Formula & Space group & Theory & Interband ε2 (0.75 eV) \\
\hline
Ag13 Bi3 Sr10 Ta3 Zn4 & F$\bar{4}$3m, no. 216 & ML-r2SCAN & 32.9 \\